a Pd2Ga/GaN (000-1) Schottky contact was studied in ML-r2SCAN with HSE06 band edges (remark: this method failed a lab check), where its hole barrier equals 1.36 eV.
Within ML-r²SCAN, Au4AlBi (P2/c) is found to have a reflectance (dip in reflectance) of 63.4 %.